Output of a DFT surrogate for possibly hypothetical materials (not first-principles results):

Formula  Symmetry  Theory  Hole density of states mass [m_e]
orthorhombic niobium pentafluoride  Pmc2₁  ML-r2SCAN+rVV10  22.0
tetragonal ZrRb₂I₄Br₂  I4/mmm  ML-r2SCAN+rVV10  1.63
trigonal Pb₂SrCs₃F₉  P-3m1  ML-r2SCAN  1.46
rhombohedral C₁₈H₂₄FeGd₁₄O₆  R-3  ML-r2SCAN+rVV10  8.9
monoclinic ZrCr₂Na₂S₆  C2/m  ML-r2SCAN  3.69
cubic TaLuSr₂O₆  Fm-3m  ML-r2SCAN  5.9
BiMnPuO6  Cc  ML-r2SCAN+U  4.1
BaCu2SnS4  P-1  ML-r2SCAN+rVV10  1.96